Output of a DFT surrogate for real and hypothetical materials (not first-principles results):

When HfSnO4 in Cmmm is calculated with ML-r²SCAN, the electronic part of the relative permittivity at the r²SCAN level is 4.19.